Surrogate-model predictions for possibly hypothetical materials (not simulated directly):

- rhombohedral C₃S₂Ta₄ (#160): ML-r2SCAN stiffness matrix element C11 349 GPa
- hexagonal GeLuRh (#189): ML-r2SCAN stiffness matrix element C11 246 GPa
- orthorhombic Al₂CuRu₃ (#65): ML-r2SCAN stiffness matrix element C11 365 GPa
- tetragonal CLa₂MgRu (#123): ML-r2SCAN stiffness matrix element C11 148 GPa
- trigonal Bi₂Li₃U (#164): ML-r2SCAN stiffness matrix element C11 81 GPa
- Zr2ZnAl3 (P63/mmc): ML-r2SCAN stiffness matrix element C11 242 GPa
- Zr13Sc2Al2As4Ru (Cm): ML-r2SCAN stiffness matrix element C11 191 GPa
- monoclinic Al₂In₆Sn (#8): ML-r2SCAN stiffness matrix element C11 58 GPa
- cubic Ba₂Cr₁₀K₃Se₂₂Yb₃ (#216): ML-r2SCAN stiffness matrix element C11 77 GPa
- LuCo4Cd (F-43m): ML-r2SCAN stiffness matrix element C11 170 GPa
- orthorhombic Bi₄La₅Sn (#54): ML-r2SCAN+rVV10 stiffness matrix element C11 96 GPa
- triclinic HoN₂Ta (#2): ML-r2SCAN stiffness matrix element C11 442 GPa
- orthorhombic CoGe₃Mn₂ (#65): ML-r2SCAN stiffness matrix element C11 208 GPa
- monoclinic CaK₂O₆Se₂ (#12): ML-r2SCAN+U stiffness matrix element C11 91 GPa
- ZrSSc2 (I4/mmm): ML-r2SCAN stiffness matrix element C11 142 GPa
- monoclinic CaP₂ (#14): ML-r2SCAN stiffness matrix element C11 87 GPa
- monoclinic ClO₁₅Ra₅Re₃ (#15): ML-r2SCAN stiffness matrix element C11 82 GPa
- orthorhombic Au₇Cu₂Pd₃ (#69): ML-r2SCAN stiffness matrix element C11 206 GPa
- tetragonal As₅CaY₄ (#123): ML-r2SCAN stiffness matrix element C11 137 GPa
- trigonal Bi₆S₁₈Se₄Sn₁₅Te₂ (#164): ML-r2SCAN+rVV10 stiffness matrix element C11 89 GPa
- tetragonal CoIr₅Ni₄ (#123): ML-r2SCAN stiffness matrix element C11 504 GPa
- orthorhombic ordered Ba₁.₅Sr₁.₅Ge₄Pd₄ (#31): ML-r2SCAN stiffness matrix element C11 106 GPa
- hexagonal Cu₃Ge₂Sc₃Zn (#189): ML-r2SCAN stiffness matrix element C11 192 GPa
- orthorhombic LuMoN₃ (#63): ML-r2SCAN stiffness matrix element C11 292 GPa